Estimates, from a fitted model

ML-estimated average volume per atom (ZrZnLa₂O₆): 13.29 Å³
ML-estimated average volume per atom (CaNiTe2): 25.1 Å³
ML-estimated average volume per atom (Co₄Ca₇BaSO₁₅): 11.12 Å³
ML-estimated average volume per atom (Fe₂Se₄O₁₁): 13.16 Å³
ML-estimated average volume per atom (SAu₅): 18.46 Å³
ML-estimated average volume per atom (AgNdN₂): 15.05 Å³
ML-estimated average volume per atom (K₂O₁₂Te₄Zn₃): 16.95 Å³
ML-estimated average volume per atom (V₃Sr₃RbO₁₁): 15.86 Å³
ML-estimated average volume per atom (Mn5F12): 13.34 Å³
ML-estimated average volume per atom (EuAg₂O₃): 15.51 Å³
ML-estimated average volume per atom (ZnBi₁.₈₅W₀.₁₅O₆ (#136)): 12.30 Å³
ML-estimated average volume per atom (CuH₈C₄SCl₀.₉F₀.₁O): 10.71 Å³
ML-estimated average volume per atom (H₁₅W₃C₃O₄N₃ (#2)): 9.25 Å³
ML-estimated average volume per atom (Sr₂CS₃F₂): 19.12 Å³